Estimates for ideal, clean interfaces

Formula  Functional  Remark  Work of separation [J/m²]
Ti₅Si₄(001)/Ni₃C(101̄4) interface  ML-predicted r²SCAN+rVV10  -  4.82
MoO₃(100)/BaO₂(001) interface  ML-predicted r²SCAN+rVV10  -  0.57
Pmmn Cu3Sn(001) on P63/mmc Ta4AlC3(0001)  ML-predicted r²SCAN+rVV10  -  3.4
P6/mmm ThNi2(10-10) on P63/mmc Ho(0001)  ML-predicted r²SCAN+rVV10  -  3.98
CaSO₄(010)/TbN(100) interface  ML-predicted r²SCAN+rVV10  -  0.72
Rh(111) in contact with TaN-terminated ε-Fe2N-type Ta₂N(112̄1)  ML-predicted r²SCAN+rVV10  this method has passed no lab check, and failed one on pairs that react  5.2
C2/m Ni3Sn4(001) on P63/mmc Zr2InN(0001)  ML-predicted r²SCAN+rVV10  -  3.8
GdScO₃(001)/NaInS₂(101̄4) interface  ML-predicted r²SCAN+rVV10  -  0.94
Ta(100)/Ge₃N₄(101̄0) interface  ML-predicted r²SCAN+rVV10  this method failed a lab check: work of separation  4.38
AlAs(110)/Sr₃Ti₂O₇(001) interface  ML-predicted r²SCAN+rVV10  -  1.07
ZrTe(101̄0)/MoP(101̄0) interface  ML-predicted r²SCAN+rVV10  -  0.6
Pt₂Si(112)/BeTe(110) interface  ML-predicted r²SCAN+rVV10  this method failed a lab check: work of separation  1.36
Bi₂OS₂(001)/AgCl(110) interface  ML-predicted r²SCAN+rVV10  -  0.67
MgAu(100)/Ca₃GeO(121) interface  ML-predicted r²SCAN+rVV10  this method failed a lab check: work of separation  1.64
Ga₄GeO₈(201̄)/cubic ZnS(100) interface  ML-predicted r²SCAN+rVV10  -  0.52
ZrSiSe(001)/KF(100) interface  ML-predicted r²SCAN+rVV10  this method failed a lab check: work of separation  0.28
Rh(111) in contact with scheelite-type SrMoO₄(001)  ML-predicted r²SCAN+rVV10  this method failed a lab check: a work of adhesion's change between two substrates  0.95
Ir₃Ge₇(100)/WN(101̄0) interface  ML-predicted r²SCAN+rVV10  -  1.42
NaAlF₄(010)/TiO₂(110) [P4₂/mnm] interface  ML-predicted r²SCAN+rVV10  -  0.32
bixbyite-type Pr₂O₃(110)/AlAs(110) interface  ML-predicted r²SCAN+rVV10  -  1.84
NiB(111)/Sm₂O₂Se(011̄1) interface  ML-predicted r²SCAN+rVV10  this method failed a lab check: work of separation  1.35
PdSe₂(001)/PrOI(001) interface  ML-predicted r²SCAN+rVV10  -  0.32
MgAu(110)/Zr₂Ni(110) interface  ML-predicted r²SCAN+rVV10  -  2.64
CoGe₂(201)/hexagonal YSi₂(101̄1) interface  ML-predicted r²SCAN+rVV10  -  2.03